Output of a DFT surrogate for materials that may not exist (not simulated directly)

Crystal, Symmetry, System, Method, Result
Mg3N3Sc, P63/m, T = 300 K, ML-r²SCAN, isochoric volumetric heat capacity 2.5 MJ/(m³ K)
La2Na3PuS6, C2/m, -, ML-r2SCAN+rVV10, predicted smallest direct gap 1.0 eV